Estimated by a model fitted to DFT

rhombohedral CsICl2(01-12) covered by tetragonal ZnGeP2(101)
functional: surrogate r2SCAN+rVV10
work of separation: 0.39 J/m²

hexagonal Re(10-10) covered by hexagonal AuSn(10-10)
functional: surrogate r2SCAN+rVV10
work of separation: 2.67 J/m²

cubic MgAu(110) covered by tetragonal FePt(101)
functional: surrogate r2SCAN+rVV10
work of separation: 2.99 J/m²

layered perovskite Ca3Ti2O7(100) covered by tetragonal Pt2Si(100)
functional: surrogate r2SCAN+rVV10
remark: this method failed a lab check: work of separation
work of separation: 1.39 J/m²

rhombohedral Sr3P2O8(0001) covered by trigonal SrZn2P2(0001)
functional: surrogate r2SCAN+rVV10
work of separation: 0.53 J/m²

hexagonal TaS2(0001) covered by tetragonal W2B(101)
functional: surrogate r2SCAN+rVV10
work of separation: 2.38 J/m²

P63/mmc Ta2AlC(0001) on P63/mmc WS2(0001)
functional: surrogate r2SCAN+rVV10
remark: this method failed a lab check: work of separation
work of separation: 2.19 J/m²

P6/mmm NbB2(10-11) on P42/mnm RuO2(110)
functional: surrogate r2SCAN+rVV10
work of separation: 2.59 J/m²